Machine-learning estimates

formula & method & rigid work of separation [J/m2] \\
\hline
Pt3Sn(111)/single-layer PdS2 & ML-r²SCAN+rVV10 & 1.1 \\
PtTe2/single-layer PbI2 & ML-r²SCAN+rVV10 & 0.2 \\
PtTe2/single-layer WS2 & ML-r²SCAN+rVV10 & 0.3 \\
monolayer WSSe (S side down) on TaN(100) & ML-r²SCAN+rVV10 & 1.5 \\